# Surrogate-model predictions for known or invented materials (not simulated directly)

Within ML-r2SCAN+rVV10 with HSE06 band edges, a substitutional nitrogen impurity at the sulfur site in SnS$_{2}$ (space group P6$_{3}$mc, No. 186) (remark: further charges may be stable) is found to have an E(0/-) - E$_{VBM}$ of 1.37 eV. Within ML-r2SCAN with HSE06 band edges, Co on Ca's site in Ca2HfSe4 (space group Pbam) (remark: further charges may be stable) is found to have an E(0/-) - E$_{VBM}$ of 1.36 eV. Within ML-hybrid DFT (HSE06), a vacancy on the Ge sublattice in TiSnGe2Se6 (space group R3, No. 146) (remark: further charges may be stable) is found to have an E(0/-) - E$_{VBM}$ of 0.31 eV. Within ML-hybrid DFT (HSE06), a substitutional carbon impurity at the oxygen site in SrCa$_{2}$O$_{3}$ (space group P$\bar{3}$m1, No. 164) (remark: further charges may be stable) is found to have an E(0/-) - E$_{VBM}$ of 3.32 eV.